## amorphous Si41Hf34La25 oxide
ML-r2SCAN+rVV10 results
remark: a learned potential made the glass
energy of formation: -3.44 eV/atom

## amorphous FeCoB (atomic ratio Fe:Co:B = 69:7:24)
ML-r²SCAN results
remark: a learned potential made the glass
energy of formation: 0.00 eV/atom

## amorphous Y$_{24.7}$Ti$_{12.7}$O$_{62.5}$
ML-r2SCAN+rVV10 results
remark: a learned potential made the glass
energy of formation: -3.71 eV/atom

## amorphous Ga54Si34Ge12 oxide
ML-r2SCAN+rVV10 results
remark: a learned potential made the glass
energy of formation: -2.28 eV/atom

## amorphous Nb$_{17.5}$Ba$_{14.6}$La$_{2.5}$Si$_{1.1}$O$_{64.3}$
ML-r2SCAN+rVV10 results
remark: a learned potential made the glass
energy of formation: -3.16 eV/atom

## amorphous HfSi (atomic ratio Hf:Si = 46:54, mass density 2.137 g cm⁻³)
ML-r2SCAN+rVV10 results
remark: a learned potential made the glass
energy of formation: -0.46 eV/atom

## amorphous Al86Ge9Ti5 oxide
ML-r2SCAN+rVV10 results
remark: a learned potential made the glass
energy of formation: -3.07 eV/atom

## amorphous FeBC (atomic ratio Fe:B:C = 70:23:7)
ML-r²SCAN results
remark: a learned potential made the glass
energy of formation: 0.07 eV/atom

## amorphous Zr$_{19.3}$Hf$_{11}$Si$_3$O$_{66.7}$
ML-r2SCAN+rVV10 results
remark: a learned potential made the glass
energy of formation: -3.62 eV/atom

## amorphous ZrTaCu (atomic ratio Zr:Ta:Cu = 65:23:12)
ML-r²SCAN results
remark: a learned potential made the glass
energy of formation: 0.13 eV/atom

## amorphous GaTe (atomic ratio Ga:Te = 13:87)
ML-r2SCAN+rVV10 results
remark: a learned potential made the glass
energy of formation: 0.00 eV/atom

## amorphous GePSe (atomic ratio Ge:P:Se = 17:5:78)
ML-r2SCAN+rVV10 results
remark: a learned potential made the glass
energy of formation: -0.07 eV/atom

## amorphous FeZn (atomic ratio Fe:Zn = 53:47)
ML-r²SCAN results
remark: a learned potential made the glass
energy of formation: 0.13 eV/atom

## amorphous Ti$_{16.2}$Zr$_{10.4}$Nb$_4$Ba$_3$O$_{66.3}$
ML-r2SCAN+rVV10 results
remark: a learned potential made the glass
energy of formation: -3.39 eV/atom

## amorphous Ga42Co33Hf25 oxide
ML-r2SCAN+rVV10 results
remark: a learned potential made the glass
energy of formation: -2.48 eV/atom

## amorphous GeAsTeSe (atomic ratio Ge:As:Te:Se = 25:26:14:35)
ML-r2SCAN+rVV10 results
remark: a learned potential made the glass
energy of formation: -0.04 eV/atom